compound & theory & remark & electron barrier [eV] \\
\hline
Mg5Ga2 on InGaP2(001) & ML-r2SCAN with HSE06 band edges & this method failed a lab check & 0.69 \\